| compound | space group | method | isotopically pure average lattice thermal conductivity at 300 K (r2SCAN, BTE) [W/m-K] |
|---|---|---|---|
| Tc-Ga-Sn compound TcGa2Sn | P-421m, no. 113 | ML-DFT (r2SCAN) | 4.2 |